Hf₂Si (space group No. 62) by ML-r2SCAN => bulk modulus B0 137 GPa
amorphous Si₂₃Te₇₇ by ML-HSE06 (remark: a learned potential made the glass) => estimated bandgap without tail states 1.60 eV
Re (space group P63/mmc), dilute Cu solute by ML-r2SCAN => dissolution energy from the elemental solute 0.74 eV
InPt₂La₅ (space group No. 140) by ML-r2SCAN => intraband plasma frequency 2.15 eV
Ge/Ge on Pt(110) by ML-HSE06+SOC (remark: this method failed a lab check) => VBM of the first layer relative to the second layer 0.01 eV
SnTe (100) (space group No. 62) by ML-r²SCAN+rVV10 => ionisation energy 4.39 eV
GaAl₃As₄ (111) (space group No. 215) by ML-r²SCAN+rVV10 => surface energy γ 1.18 J m-2
Ga₃Al–a-HfO₂ interface by ML-r2SCAN (remark: a learned potential made the glass; this method failed a lab check) => Φm,eff 3.68 eV